Approximate values: calculated results with some random noise added.

The approximate r2SCAN meta-GGA functional places the segregation energy from bulk Si for Sn replacing Ge or Si at the interface between Ge and the Si(001) substrate (0.84×10¹⁴ cm⁻²) at 0.00 eV.
The predicted segregation energy from bulk Si for the Ge/Si(001) heterojunction with F incorporated interstitially at the interface (1.69×10¹⁴ cm⁻²), using approximate HSE06 hybrid DFT, is -0.1 eV.
With the approximate r2SCAN meta-GGA functional, the energy to transfer the dopant from the InP interior to the interface for zinc sitting on gallium or indium sites where the In0.5Ga0.5As layer meets the underlying InP(001) (1.43×10¹⁴ cm⁻²) works out to -0.2 eV.
Modelling the F interstitial at the interface between Si0.5Ge0.5 and the Si(110) substrate (1.19×10¹⁴ cm⁻²) (remark: the alloy is an ordered stand-in) with approximate HSE06 hybrid DFT, one finds that the energy to transfer the dopant from the Si0.5Ge0.5 interior to the interface is 0.0 eV.
Approximate HSE06 hybrid DFT predicts the energy to transfer the dopant from the Si0.5Ge0.5 interior to the interface for carbon occupying Ge or Si lattice sites at the interface of Si0.5Ge0.5 on (110)-oriented silicon (1.19×10¹⁴ cm⁻²) (remark: the alloy is an ordered stand-in) to be about -0.16 eV.
We report the approximate HSE06 hybrid DFT segregation energy from bulk Ge for P replacing Ge or Si at the interface between Ge and the Si(111) substrate (1.95×10¹⁴ cm⁻²) as -0.42 eV.
The approximate r2SCAN meta-GGA energy to transfer the dopant from the GaN interior to the interface for As substituting for N at the Al0.25Ga0.75N/GaN(0001) heterointerface (0.71×10¹⁴ cm⁻²) is 0.0 eV.
With exchange and correlation described by approximate HSE06 hybrid DFT, the energy to transfer the dopant from the AlN interior to the interface for P substituting for N at the AlN/GaN(0001) heterointerface (2.85×10¹⁴ cm⁻²) is about -1.42 eV.
If you need the energy to transfer the dopant from the Al0.25Ga0.75N interior to the interface for Si in place of Al or Ga at the interface of Al0.25Ga0.75N on GaN(0001) (0.95×10¹⁴ per cm²), approximate r2SCAN meta-GGA gives about 0.00 eV.
System: C in place of Ge or Si at the interface of Si0.5Ge0.5 on Ge(001) (1.55×10¹⁴ per cm²) (remark: the alloy is an ordered stand-in); functional: approximate HSE06 hybrid DFT; segregation energy from bulk Ge: -0.2 eV.
Note on antimony occupying Ge or Si lattice sites at the interface of Si0.5Ge0.5 on (001)-oriented silicon (1.69×10¹⁴ cm⁻²) (remark: the alloy is an ordered stand-in): energy to transfer the dopant from the Si0.5Ge0.5 interior to the interface with approximate r2SCAN meta-GGA is about -0.06 eV.
Using approximate r2SCAN meta-GGA, we find that the energy to transfer the dopant from the Al0.25Ga0.75N interior to the interface for F as an interstitial at the interface of Al0.25Ga0.75N on GaN(0001) (2.85×10¹⁴ per cm²) is -0.01 eV.
The approximate r2SCAN meta-GGA value of the energy to transfer the dopant from the Si0.5Ge0.5 interior to the interface for thallium occupying Ge or Si lattice sites at the interface of Si0.5Ge0.5 on (001)-oriented silicon (0.84×10¹⁴ cm⁻²) (remark: the alloy is an ordered stand-in) is 0.11 eV.
In the approximate HSE06 hybrid DFT description of sulfur occupying Ge or Si lattice sites at the interface of Si0.5Ge0.5 on (001)-oriented silicon (1.69×10¹⁴ cm⁻²) (remark: the alloy is an ordered stand-in), the energy to transfer the dopant from the Si0.5Ge0.5 interior to the interface is about 0.0 eV.
The predicted segregation energy from bulk Si for the O interstitial at the interface between Si0.75Ge0.25 and the Si(110) substrate (1.19×10¹⁴ cm⁻²) (remark: the alloy is an ordered stand-in), using approximate r2SCAN meta-GGA, is about 0.0 eV.
Next is Te in place of Ge or Si at the interface of Si0.75Ge0.25 on Si(110) (1.19×10¹⁴ per cm²) (remark: the alloy is an ordered stand-in), where approximate HSE06 hybrid DFT puts the energy to transfer the dopant from the Si0.75Ge0.25 interior to the interface at 0.06 eV.
Checked the approximate HSE06 hybrid DFT energy to transfer the dopant from the Si0.5Ge0.5 interior to the interface for lead occupying Ge or Si lattice sites at the interface of Si0.5Ge0.5 on (110)-oriented silicon (1.19×10¹⁴ cm⁻²) (remark: the alloy is an ordered stand-in) and got -0.03 eV.
With exchange and correlation described by approximate r2SCAN meta-GGA, the energy to transfer the dopant from the In0.5Ga0.5As interior to the interface for Te in place of As or P at the interface of In0.5Ga0.5As on InP(001) (1.43×10¹⁴ per cm²) is 0.08 eV.
